Estimates from a network trained on simulations for real and hypothetical materials

According to ML-HSE, Gd(NO₃)(SO₄)·3H₂O (space group #11) has an estimated band gap of 5.37 eV.

According to ML-HSE, PbTe₂₃S₁₂O₈₄ (space group #1) has an estimated band gap of 3.15 eV.

At the ML-HSE level, CdCeNa₂Cl₈ (space group #10) shows an estimated band gap of 2.52 eV.

At the ML-HSE level, GaZnAu₂ (space group #15) shows an estimated band gap of 0.00 eV.

At the ML-HSE level, Co₂AsBi₃S₈ (space group #11) shows an estimated band gap of 1.03 eV.

At the ML-GW (G0W0 from r2SCAN) level, SrNaN (space group #186) shows an estimated band gap of 1.75 eV.

At the ML-HSE level, C6H11Cl5OHf (space group P-1) shows an estimated band gap of 5.46 eV.

At the ML-HSE level, SnNaTlO₃ (space group #15) shows an estimated band gap of 2.77 eV.

According to ML-HSE, Sc₃Na₂K₂Te₁₀ (space group #12) has an estimated band gap of 0.00 eV.

At the ML-HSE level, C₃H₅F₃MnN₂ (space group #15) shows an estimated band gap of 4.54 eV.

According to ML-HSE, PbFe₃Ge₂ (space group #191) has an estimated band gap of 0.00 eV.

According to ML-HSE, SnGaLaCa (space group #216) has an estimated band gap of 0.00 eV.

At the ML-HSE level, Cr₂VO₈Se (space group #119) shows an estimated band gap of 1.51 eV.

At the ML-HSE level, Hf₁₅SrO₃₁ (space group #1) shows an estimated band gap of 5.76 eV.

At the ML-HSE level, YSr₂Sb₃Te₈ (space group #121) shows an estimated band gap of 0.82 eV.

At the ML-HSE level, TaO₅N (space group #71) shows an estimated band gap of 3.72 eV.